Neural-network predictions for real and hypothetical materials:

## Ca2In3 (P4/mmm)
ML-DFT (r2SCAN) results
energy of formation: -0.52 eV/atom

## amorphous Ta0.6Mg0.4O1.9 on 4H-SiC
ML-r2SCAN with hybrid band edges results
remark: a learned potential made the glass; this method failed a lab check
electron barrier: 0.52 eV

## silver copper sulfide (100)/InGaP2 (001) [zincblende (100)] interface
ML-r2SCAN+rVV10 with HSE06 band edges results
valence offset (film less substrate): 0.16 eV

## monolayer SnSe on Co(0001)
ML-r2SCAN+rVV10 with HSE06 band edges results
remark: this method failed a lab check
electron barrier: 0.72 eV

## Ba0.5Pb0.5Zr0.25Hf0.75O3/sodium antimonate interface, coherently strained to (001)-oriented KTa0.5Nb0.5O3
an ML model of a dielectric-dependent hybrid with spin–orbit coupling results
remark: this method failed a lab check
hole barrier from the first layer into the second: 1.17 eV

## a-Ga7Se86Te7
ML-r2SCAN+rVV10 results
remark: a learned potential made the glass
formation energy: -0.01 eV/atom

## amorphous 36.1In2O3–34MgO–15SnO2–15ZnO (mol%)
ML-r2SCAN+rVV10 results
remark: a learned potential made the glass
Young's modulus: 114 GPa

## single-layer antimonene/osmium (10-10)
ML-r2SCAN+rVV10 with HSE06 band edges results
remark: this method failed a lab check
electron barrier: 1.01 eV

## Tl-doped Pt at 400 K
ML-DFT (r2SCAN) results
free energy of segregation to grain boundaries: -0.49 eV

## Al2CaTeO6 (C2/c), oxygen-on-calcium antisite defect (O_{Ca})
an ML model of the study of a defect (r2SCAN, against HSE06's band edges) results
remark: further charges may be stable
defect's formation energy in mid-gap, under the growth that favours it: 2.58 eV

## ZnVTi2Ba2O12 (P312)
ML-DFT (r2SCAN) results
hole mass: 4.3 m_e

## amorphous 66ZrO2–34TeO2 (mol%)
ML-DFT (r2SCAN) results
remark: a learned potential made the glass
static dielectric constant: 20.0

## CdBaRb2N2 (Pmc21)
ML-hybrid DFT (HSE06) results
estimated band gap: 0.95 eV

## a-Ge4Te75Se21
ML-r2SCAN with HSE06's shift results
remark: a learned potential made the glass; this method failed a lab check
estimated Tauc gap: 0.59 eV

## Sn3Ga3Y2IF8 (172) (Cmcm), from the bulk band edges
ML-DFT (r2SCAN) results
ionization energy: 4.51 eV

## Ca2PI (0001) with a Cu3Al (100) overlayer
ML-r2SCAN+rVV10 with HSE06 band edges results
remark: this method failed a lab check
electron barrier: 1.09 eV

## a-Si0.93La0.07O1.31N0.437
ML-DFT (r2SCAN) results
remark: a learned potential made the glass
formation energy: -2.42 eV/atom

## Sb2Te3 (antimony telluride) (R-3m), arsenic-for-tellurium substitution (As_{Te})
ML-r2SCAN+rVV10 with HSE06 band edges results
remark: further charges may be stable
transition level above valence band (0/-1): 0.00 eV

## SrZnSi (P63/mmc), (10-12) surface
ML-DFT (r2SCAN) results
work function: 3.35 eV

## VKHBP2O9 (P-1), one potassium and one hydrogen atom with their lattice sites swapped, charge: 0
ML-r2SCAN+U results
energy to exchange two nearby atoms: 2.54 eV

## single-layer MoSi2N4/Td-WTe2
ML-r2SCAN+rVV10 with HSE06 band edges results
remark: this method failed a lab check
electron barrier: 0.95 eV

## Ca4SeSO2 (P1), at 300 kelvin
ML-DFT (r2SCAN) results
isotopically pure lattice thermal conductivity: 4.2 W/(m K)

## CsNaMg3O4 (P21)
ML-DFT (r2SCAN) results
shear modulus: 38.7 GPa

## ordered Na2Ga0.125Al0.875BO4 (I-4)
ML-hybrid DFT (HSE06) results
estimated band gap: 5.67 eV